1. Si<sub>2</sub>Ta<sub>3</sub>Zn<sub>3</sub>O<sub>16</sub> (space group P-1): ML-HSE06, on the structure from r²SCAN electronic permittivity 3.86
2. Ga<sub>0.5</sub>In<sub>0.5</sub>As/Al<sub>0.8125</sub>In<sub>0.1875</sub>Sb heterojunction, coherently strained to (001)-oriented In<sub>0.25</sub>Al<sub>0.75</sub>As: ML-HSE06+SOC (remark: this method failed a lab check) hole barrier from the first layer into the second -0.66 eV
3. Ba<sub>4</sub>NdPu<sub>2</sub>MoP<sub>4</sub>O<sub>22</sub> (space group Cm): ML-r²SCAN+U and HSE06 static permittivity 12.5
4. Zr<sub>2</sub>CuSi<sub>4</sub> (space group Cmcm), (001) surface: ML-r²SCAN work function 4.45 eV
5. CuHg<sub>2</sub>BO<sub>4</sub> (space group I-4), (100) surface: ML-r²SCAN surface energy 0.35 J/m²
6. CrTiSe<sub>2</sub> (space group P-3m1), (0001) surface: ML-PBEsol work function 4.78 eV
7. Cu<sub>2</sub>SeBr<sub>2</sub> (space group C2/m): ML-HSE06 estimated band gap 0.19 eV
8. Be<sub>2</sub>BN (space group C2/m): ML-r²SCAN+rVV10 plasma frequency 4.23 eV
9. Cs<sub>3</sub>Mn<sub>4</sub>Nb<sub>3</sub>Cu<sub>2</sub>Te<sub>12</sub> (space group C2): ML-r²SCAN+rVV10 estimated band gap 0.50 eV
10. Ac<sub>12</sub>Po<sub>6</sub>Bi<sub>8</sub>Ir<sub>5</sub>Se<sub>9</sub> (space group P-6): ML-r²SCAN+rVV10 estimated band gap 0.00 eV
11. Al0.8125Ga0.1875As/Hg0.4375Zn0.5Mg0.0625S0.875Te0.125 on GaAs(110): ML-HSE06+SOC (remark: this method failed a lab check) electron barrier from the first layer into the second -0.96 eV
12. K<sub>6</sub>BaNi<sub>2</sub>Ge<sub>3</sub>O<sub>12</sub> (space group Pm): ML-r²SCAN mean electron mass 4.0 electron masses
13. Ca6AlN5 (space group P63/mcm), Ta on Al's site: ML-DD-RSH-CAM (remark: further charges may be stable) transition level above valence band (+1/0) 2.28 eV
14. BaAu<sub>2</sub>GeTe<sub>4</sub> (space group I222): ML-r²SCAN+rVV10 bulk modulus 26.3 GPa
15. Sc2OsSn (space group P21/m): ML-r²SCAN+rVV10 shear modulus 39.6 GPa
16. R-3m CuRhO2(10-14) on Fm-3m Na2S(110): ML-r²SCAN+rVV10 with HSE06 band edges valence offset (film less substrate) 0.87 eV